V3AlTi3B2C3 in Immm, orthorhombic | ML-r2SCAN meta-GGA | reflectivity (633 nm) 51.2 %
Ga3Co10NiAg3 intermetallic in C2/m, monoclinic | ML-r2SCAN meta-GGA | reflectivity (633 nm) 63.3 %
YInGa intermetallic in I4/mmm, tetragonal | ML-r²SCAN+rVV10 | reflectivity (633 nm) 55.2 %
Pt2CaOGe in P-4b2, tetragonal | ML-r2SCAN meta-GGA | reflectivity (633 nm) 50.5 %
lanthanum iron germanide (La2Fe2Ge3) in C2/m, monoclinic | ML-r2SCAN meta-GGA | reflectivity (633 nm) 49.5 %
Ta4CuHf in P4/mcc | ML-r2SCAN meta-GGA | reflectivity (633 nm) 59.5 %
Li8As4Au3O5 in Pmm2 | ML-r2SCAN meta-GGA | reflectivity (633 nm) 26.9 %
Nb9V4MoW3 intermetallic in C2/m, monoclinic | ML-r2SCAN meta-GGA | reflectivity (633 nm) 58.8 %
Hf2CaCu6 intermetallic in P6/mmm, hexagonal | ML-r2SCAN meta-GGA | reflectivity (633 nm) 68.8 %
Ti3Ag3In8 intermetallic in Immm, orthorhombic | ML-r2SCAN meta-GGA | reflectivity (633 nm) 56.5 %
Sr2Au6ZnSi in R-3m | ML-r2SCAN meta-GGA | reflectivity (633 nm) 62.8 %
Mo4Rh3Ir2 intermetallic in C2/m, monoclinic | ML-r2SCAN meta-GGA | reflectivity (633 nm) 67.4 %
Co5Fe8Ga8Cr3La6 in P4/mmm, tetragonal | ML-r2SCAN meta-GGA | reflectivity (633 nm) 55.4 %
Mn9ZnGa14Fe10 intermetallic in I4/mmm, tetragonal | ML-r2SCAN meta-GGA | reflectivity (633 nm) 54.0 %
PuAu2 intermetallic in Fd-3m, cubic | ML-r2SCAN meta-GGA | reflectivity (633 nm) 59.2 %
TaNb3Zn4 in P4/mmm | ML-r2SCAN meta-GGA | reflectivity (633 nm) 54.1 %